Q: What does ML-r2SCAN+rVV10 give for Rb2LiTaTe4 (Fddd)?
A: The elastic shear modulus is 5.7 GPa.

Task: estimate the ML-r²SCAN result for Sr3La9Cu6Ir4Au12 (Pmm2).
Answer: elastic shear modulus 24.4 GPa